Machine-learning estimates for real and hypothetical materials

| formula | space group | case | method | remark | result |
|---|---|---|---|---|---|
| WGaZnTi8 | C2/m | - | ML-r2SCAN meta-GGA | - | K 123 GPa |
| Cs8Mg4Cd3HgBr24 | R-3 | - | ML-r2SCAN+rVV10 | - | energy separation between the two highest valence bands 0.006 eV |
| CaSiAs2S6 | R-3 | vacancy on the arsenic sublattice, in the growth limit that most favours this defect | ML-r2SCAN+rVV10 with HSE06 band edges | further charges may be stable | formation energy at the VBM for charge state +1 0.49 eV |
| ZnAgRbSiTe4 | I222 | - | ML-HSE06 hybrid DFT | - | magnetic moment per atom 0.000 Bohr magnetons per atom |